Estimates, from a fitted model

Columns: ML-estimated coefficient of linear thermal expansion [10⁻⁶ K⁻¹]; ML-estimated average volume per atom [Å³]; ML-estimated bulk modulus [GPa]; ML-estimated heat of formation [eV/at.]; ML-estimated hardness [gigapascals]
WS0.2O1.8: 5.6, 11.48, 233, -1.92, 14.4
Sc0.03Al0.97N: 4.1, 10.55, 201, -1.65, 17.3
Ti3Si0.59Sn0.41C2: 9.3, 12.51, 170, -0.88, 3.74
TiP2Au4: 14.0, 16.94, 118, -0.27, 2.85
Al2Pd3Si3O12: 5.0, 10.16, 177, -2.46, 16.9
Ca2TaAs3: 13.0, 24.4, 52, -0.94, 4.23
Y3BiO6: 11.2, 14.96, 122, -3.19, 7.3
SiTi3AlN [No. 194]: 9.2, 13.36, 171, -1.11, 6.3
Ti3Si0.69Ge0.31C2: 9.2, 12.06, 176, -0.90, 3.51
SmB2Pt2C: 7.9, 12.95, 218, -0.64, 9.2
NdCO3F: 14.9, 12.04, 105, -2.96, 4.26
Zr2MgN: 7.7, 17.38, 115, -1.02, 4.55
Al7Mo3: 9.6, 14.87, 161, -0.32, 7.0
InP0.05As0.95 [No. 216]: 5.0, 27.7, 59, -0.30, 3.85
CaNdNiO4: 11.8, 12.17, 141, -2.71, 7.6
Dy2Se2S: 10.8, 25.0, 70, -2.22, 3.02